# Output of a DFT surrogate for possibly hypothetical materials

ML-r²SCAN+rVV10 run on non-crystalline (TiO2)0.601(Nb2O5)0.266(Sc2O3)0.133 (remark: a learned potential made the glass) finished: density = 4.25 g/cm^3
ML-r²SCAN+rVV10 and HSE06 run on rhenium chloride Re3Cl8 (space group P2_1/c, no. 14) finished: total (electronic + ionic) dielectric constant = 5.51
ML-HSE06 hybrid DFT run on Sr2SiO4 (space group Pbam) finished: enthalpy of formation = -2.72 eV/atom
ML-r²SCAN+rVV10 with HSE06 band edges run on Ga(010) on C(110) (diamond structure) finished: barrier height Φ_Bn = 4.10 eV
ML-r2SCAN meta-GGA run on IrZn11Be9Mn3Y (20-1) surface (space group C2/m, no. 12) finished: E_vac − E_F = 4.25 eV
ML-r²SCAN+U run on NaAs3AlO6 (space group R-3c, no. 167) finished: average electron effective mass = 4.1 m₀
an ML model of a dielectric-dependent hybrid+SOC run on β-In0.25Ga1.75O3–β-Al0.75Ga1.25O3 heterointerface grown on β-Al1.25In0.25Ga0.5O3(010) (remark: this method failed a lab check) finished: conduction band lineup (β-Al0.75Ga1.25O3 measured from β-In0.25Ga1.75O3) = 1.08 eV
ML-r2SCAN meta-GGA run on NiSi deposited on SiGe(110) finished: specific interface energy γ_i = 1.36 J/m^2
ML-r2SCAN meta-GGA run on intermetallic Ba16Li2Al3Pd (space group Cmcm, no. 63) finished: enthalpy of formation = -0.11 eV/atom
ML-RPBE run on Pt3Al2Ge4 (space group P-3m1), (10-10) surface finished: RPBE ΔE_ads(*H) = -0.15 eV
an ML model of the study of adsorption in HSE06 (starting from r²SCAN's structures) run on intermetallic SmPd2Zn2 (0001) surface (space group R-3, no. 148) finished: ΔE_C* (HSE06) = 3.41 eV
ML-r2SCAN meta-GGA run on amorphous SiO2/HfO2 stack with an oxide layer whose cations are 75% tantalum and 25% magnesium (remark: a learned potential made the glass; this method failed a lab check; the HfO2 is largely crystalline) finished: threshold voltage shift ΔV_th = -0.155 V
ML-r²SCAN+rVV10 run on strontium magnesium zinc selenide Sr2MgZn3Se12 (space group P-1, no. 2) finished: average electron effective mass = 0.71 m₀
ML-r2SCAN meta-GGA run on intermetallic BaCaAu4Bi2 (space group R-3m, no. 166), Au_Ba–Ba_Au double antisite, charge: 0 finished: E_f (close antisite pair) = 1.95 eV
an ML model of a learned potential run on non-crystalline Ta0.53Si0.29Ba0.18O1.09N0.67 finished: density = 6.03 g/cm^3
ML-r²SCAN+rVV10 run on BeGa2Te2 (space group Pnna), temperature: 300 finished: Tr(κ_L)/3 of the isotopically pure material at room temperature (BTE, r2SCAN functional) = 3.3 W/m-K
ML-r2SCAN meta-GGA run on strontium zirconium titanium oxide Sr8ZrTi7O24 (space group I4mm, no. 107), neutral V_O center, O-rich finished: E_f = 5.13 eV
an ML model of the study of adsorption in HSE06 (starting from r²SCAN's structures) run on cobalt tin ruthenium sulfide Co3Sn20RuS3 (space group Pmma, no. 51), (001) face finished: NH3 adsorption energy (HSE06) = -0.68 eV
ML-r2SCAN meta-GGA run on intermetallic CuAuBe2 (111) surface (space group Fm-3m, no. 225) finished: E_vac − E_F = 4.57 eV
ML-r2SCAN meta-GGA run on calcium cobalt arsenide CaCo6As4 (space group P-6m2, no. 187), (11-22) face finished: surface energy σ = 1.21 J/m^2
ML-r²SCAN+rVV10 run on non-crystalline La28Te69Se3 (at.%) (remark: a learned potential made the glass) finished: density = 5.90 g/cm^3
ML-r2SCAN meta-GGA run on Rh2Zn2Ga (space group R-3) finished: enthalpy of formation = -0.50 eV/atom
ML-r2SCAN meta-GGA run on rubidium thorium fluoride Rb2ThF6 (space group P-62m, no. 189) finished: total (electronic + ionic) dielectric constant = 7.8
ML-r2SCAN meta-GGA run on LiBaYS3 (space group Cm) finished: average electron effective mass = 0.50 m₀
ML-r2SCAN meta-GGA run on Si2PbO6 (space group Cm, no. 8), Si_O–O_Si double antisite, charge: 0 finished: E_f (close antisite pair) = 9.60 eV
ML-r2SCAN meta-GGA run on Ca2GeO4 (space group P-42m) finished: high-frequency dielectric constant ε_∞ (r2SCAN) = 2.93
ML-r²SCAN with HSE06 band edges run on Mg3Se2S (space group Cc, no. 9), S_Mg center (remark: further charges may be stable) finished: (−/0) defect level above the top of the valence band = 2.23 eV
ML-HSEsol run on Ba3SrSc4Rh4S16 (space group P-1) finished: enthalpy of formation = -1.68 eV/atom
ML-r²SCAN+rVV10 run on Cr(110)/Na2O(110) interface (remark: this method failed a lab check) finished: work of separation (WoS) = 1.72 J/m^2
ML-r2SCAN meta-GGA run on non-crystalline (SiO2)0.5(MgO)0.43(TiO2)0.07 (remark: a learned potential made the glass) finished: estimated bandgap with tail states = 3.28 eV
an ML model of a dielectric-dependent hybrid+SOC run on β-Al1.5Ga0.5O3–β-Ga2O3 heterointerface grown on β-Al1.25Ga0.75O3(−201) (remark: this method failed a lab check) finished: valence band lineup (β-Al1.5Ga0.5O3 measured from β-Ga2O3) = -0.41 eV
ML-r2SCAN meta-GGA run on BaSeO4 (space group P21/c), Se and Ba on each other's sites, charge: 0 finished: E_f (close antisite pair) = 5.95 eV